Calculated results with some random noise added

approximate HSE06 predicts that a defect pair of a lanthanum atom occupying a hafnium lattice site and a magnesium atom occupying a hafnium lattice site in HfO4Zr (Pc, #7) (compositionally ordered alloy) has a (0/-1) defect level above the top of the valence band of 0.9 eV.
approximate HSE06 predicts that a defect pair of a titanium atom occupying a hafnium lattice site and an oxygen vacancy in baddeleyite-type HfO2 has a pairing energy for Ti_Hf^0 + V_O^+1 → (Ti_Hf–V_O)^+1 (positive if bound) of 0.92 eV.